compound & space group & system & theory & remark & result \\
\hline
ordered Cs2Te0.5Se0.5 & P4/mmm & - & ML-HSE06 & - & optical dielectric constant 3.38 \\
B2N2Zr3(0001) & R3m & - & ML-r²SCAN & - & work function Φ 4.71 eV \\
A15 Nb & - & dilute Sb solute & ML-r²SCAN & - & ΔH_sol (elemental solute reference) -1.31 eV \\
BaV4S8 & R3m & - & ML-r2SCAN and r2SCAN+rVV10 & - & ε(0) 16.6 \\
amorphous Fe50P31Nb19 & - & - & ML-r²SCAN & a learned potential made the glass; the modulus is about 15% above a fully relaxed glass's & Young modulus 157 GPa \\
Pb2Ta2O7 & C2 & - & ML-r²SCAN & - & ε∞ (r2SCAN) 5.52 \\
Al2P4SnZn & I-4 & - & ML-r2SCAN+rVV10, quasi-harmonic to first order & - & αV/3 at 300 K (r2SCAN) 4.5 ppm/K \\
Be3Cd4S3Se6Zn2 & Cmc21 & - & ML-r²SCAN & - & ε∞ (r2SCAN) 5.91 \\
orthorhombic La2TiO5(001)/germanium carbide (110) (F-43m) & - & - & ML-r2SCAN+rVV10 with HSE06 band edges & - & VBO (La2TiO5 relative to GeC) -2.42 eV \\
Mg5Rh6In & Immm & (101) surface & ML-r²SCAN & - & surface energy 1.87 J/m^2 \\
film of cubic sodium(110) on rhombohedral calcium stannate (01-12) & - & - & ML-r2SCAN+rVV10 with HSE06 band edges & this method failed a lab check & electron injection barrier 0.57 eV \\
amorphous Sb8Ga11Te56Se25 & - & - & an ML model of a learned potential & - & mass density 5.44 g cm⁻³ \\